Formula, Symmetry, System, Method, Result
Ag, P63/mmc, dilute Gd solute, ML-r2SCAN meta-GGA, enthalpy of solution from the pure element -0.1 eV
SnGe3S4, Pm, -, ML-r2SCAN meta-GGA, static dielectric constant 21